Within ML-HSE06 with spin–orbit coupling, the junction between In0.8125Al0.1875As0.375P0.625 and In0.75Al0.25P, strained to InP (110) (remark: this method failed a lab check) is found to have a conduction band lineup (In0.75Al0.25P measured from In0.8125Al0.1875As0.375P0.625) of 0.15 eV.
Within ML-HSE06 with spin–orbit coupling, the junction between InP and Si0.84375Ge0.15625, strained to ZnSe (110) (remark: this method failed a lab check) is found to have a conduction band lineup (Si0.84375Ge0.15625 measured from InP) of -0.14 eV.